Approximate values from a learned model for possibly hypothetical materials (not calculations).

HfGaNiMoSeO9 in P-42m, #111 / ML-r2SCAN+rVV10 / rigidity modulus 74 GPa
cubic Zr<sub>7</sub>Se(100) slab in Fm-3m / ML-DFT (r2SCAN) / surface energy 1.5 J/m2
monoclinic BaCu(SeO<sub>3</sub>)<sub>2</sub> in P2<sub>1</sub>/c / ML-hybrid DFT (HSE06) / clamped-ion dielectric permittivity ε(∞) 3.2
monoclinic BaMgZrAg<sub>3</sub>F<sub>11</sub> in P2<sub>1</sub>/m / ML-DFT (r2SCAN) / conduction-band effective mass 0.6 mₑ
TiO2-terminated SrTiO<sub>3</sub>(001) (cubic perovskite type)/Ti(0001) interface / ML-r2SCAN+rVV10 with HSE06 band edges / n-type SBH 0.0 eV
orthorhombic ZnRuC<sub>2</sub>S<sub>2</sub>O<sub>4</sub>F<sub>4</sub>(110) slab in Cmce, from the bulk band edges / ML-DFT (r2SCAN) / ionization potential (IP) 6.7 eV
monoclinic Al<sub>3</sub>BN<sub>4</sub> in C2/m / ML-DFT (r2SCAN) / rigidity modulus 112 GPa
tetragonal BaMn<sub>2</sub>Sb<sub>2</sub> in I4/mmm / ML-hybrid DFT (HSE06) / estimated bandgap 0.8 eV
AlN(10−10) (wurtzite type)/Sc(0001) interface / ML-r2SCAN+rVV10 with HSE06 band edges / n-type SBH 2.3 eV
glassy Al–Si–O (33.9 at.% Al, 5.1 at.% Si and 61 at.% O) / ML-hybrid DFT (HSE06) (remark: a learned potential made the glass) / estimated bandgap with tail states 5.3 eV
CrWN4 in P-6m2, (0001) surface, from the bulk band edges / ML-DFT (r2SCAN) / ionization potential (IP) 6.9 eV
orthorhombic MgCd<sub>2</sub>(100) slab in Pmmn / ML-r2SCAN+rVV10 / WF 4.0 eV